BaLaNdCoS5 [I4/mmm], antisite Nd on the Co sublattice by ML-HSE06 (remark: further charges may be stable; 4f levels left out) => transition level above valence band (+1/0) 1.68 eV
Li4PdP2S8 [P-1, #2], point defect P_i by ML-HSE06 (remark: further charges may be stable) => transition level above valence band (+1/0) 1.54 eV
magnesium thiocyanate [C2/c, #15], point defect S_i by ML-DD-RSH-CAM (remark: further charges may be stable) => transition level above valence band (+1/0) 1.18 eV
strontium indate [Fd-3m, #227], point defect Ag_Sr by ML-r²SCAN with HSE06 band edges (remark: further charges may be stable) => transition level above valence band (+1/0) 0.90 eV
ZnZrN2 [P63/mmc, #194], point defect V_N by ML-HSE06 (remark: further charges may be stable) => transition level above valence band (+1/0) 2.46 eV
BaCaSe2 [P4/nmm], Tm on Ca's site by ML-r²SCAN+rVV10 with HSE06 band edges (remark: further charges may be stable; 4f levels left out) => transition level above valence band (+1/0) 2.66 eV
Lu2I5Cl [F222, #22], point defect I_i by ML-r²SCAN+rVV10 with HSE06 band edges (remark: further charges may be stable) => transition level above valence band (+1/0) 1.33 eV
K3OI [Pm-3m], Tm on K's site by ML-DD-RSH-CAM (remark: further charges may be stable; 4f levels left out) => transition level above valence band (+1/0) 3.06 eV
NaDyS2 [R-3m, #166], point defect V_S by ML-r²SCAN+rVV10 with HSE06 band edges (remark: further charges may be stable; 4f levels left out) => transition level above valence band (+1/0) 2.79 eV
K9Al2In4As9 [P21/m, #11], point defect V_As by ML-r²SCAN+rVV10 with HSE06 band edges (remark: further charges may be stable) => transition level above valence band (+1/0) 0.97 eV
SbAsO4 [P21/m, #11], point defect Sn_Sb by ML-DD-RSH-CAM (remark: further charges may be stable) => transition level above valence band (+1/0) 2.15 eV
gallium antimonide [F-43m, #216], point defect Te_Sb by ML-r²SCAN+rVV10 with HSE06 band edges (remark: further charges may be stable) => transition level above valence band (+1/0) 0.85 eV
BaZr4O9 [Pmmn], interstitial Zr by ML-r²SCAN with HSE06 band edges (remark: further charges may be stable) => transition level above valence band (+1/0) 4.56 eV
Sc2(SeO3)2(SeO4) [P21/c], Cl on O's site by ML-DD-RSH-CAM (remark: further charges may be stable) => transition level above valence band (+1/0) 3.84 eV
CdZnS2 [Pna21, #33], point defect Pm_Cd by ML-r²SCAN with HSE06 band edges (remark: further charges may be stable; 4f levels left out) => transition level above valence band (+1/0) 2.68 eV
gallium(III) sulfide [Pbcn, #60], point defect Si_Ga by ML-r²SCAN with HSE06 band edges (remark: further charges may be stable) => transition level above valence band (+1/0) 2.50 eV
cubic scandium fluoride, point defect Li_i by ML-HSE06 (remark: further charges may be stable) => transition level above valence band (+1/0) 7.58 eV
zirconium disulfide [P-3m1, #164], point defect F_S by ML-HSE06 (remark: further charges may be stable) => transition level above valence band (+1/0) 1.68 eV
Ag4CdSi2Se7 [Cc], Si vacancy by ML-r²SCAN with HSE06 band edges (remark: further charges may be stable) => transition level above valence band (+1/0) 0.28 eV
Ag2Al2Te3S [C2, #5], point defect Pd_Al by ML-r²SCAN+rVV10 with HSE06 band edges (remark: further charges may be stable) => transition level above valence band (+1/0) 0.34 eV
Ni2ScTaO6 [Fm-3m, #225], point defect V_O by ML-HSE06 (remark: further charges may be stable) => transition level above valence band (+1/0) 3.15 eV
In2AlN3 [Imm2, #44], point defect N_Al by ML-r²SCAN with HSE06 band edges (remark: further charges may be stable) => transition level above valence band (+1/0) 1.56 eV
Ca2Sc3InO8 [Cmmm, #65], point defect Ca_i by ML-r²SCAN with HSE06 band edges (remark: further charges may be stable) => transition level above valence band (+1/0) 4.39 eV
lanthanum oxide [Ia-3, #206], point defect La_i by ML-r²SCAN with HSE06 band edges (remark: further charges may be stable) => transition level above valence band (+1/0) 4.37 eV
aluminum antimonide [P63mc, #186], point defect V_Sb by ML-HSE06 (remark: further charges may be stable) => transition level above valence band (+1/0) 0.63 eV
Cd4TeSe3 [R3m, #160], point defect Y_Cd by ML-r²SCAN+rVV10 with HSE06 band edges (remark: further charges may be stable) => transition level above valence band (+1/0) 0.89 eV
silicon carbide [P63mc, #186], point defect H_i by ML-HSE06 (remark: further charges may be stable) => transition level above valence band (+1/0) 2.06 eV
CuGePS [R3m], Dy on Cu's site by ML-HSE06 (remark: further charges may be stable; 4f levels left out) => transition level above valence band (+1/0) 0.56 eV
magnesium silicon phosphide [Pna21, #33], point defect O_P by ML-HSE06 (remark: further charges may be stable) => transition level above valence band (+1/0) 1.20 eV
Cu3TiTa3O11 [C2/c, #15], point defect Cu_i by ML-DD-RSH-CAM (remark: further charges may be stable) => transition level above valence band (+1/0) 2.76 eV
zinc silicon phosphide [I-42d, #122], point defect As_Si by ML-HSE06 (remark: further charges may be stable) => transition level above valence band (+1/0) 1.57 eV
Ba3Sn2 [P43212, #96], point defect Sb_Sn by ML-r²SCAN with HSE06 band edges (remark: further charges may be stable) => transition level above valence band (+1/0) 0.66 eV